Predictions of a model fitted to DFT for possibly hypothetical materials (not calculations)

With ML-r²SCAN+rVV10, we obtain for amorphous As22Ge21Se57 (remark: a learned potential made the glass) an elastic modulus (E) of 17.1 GPa.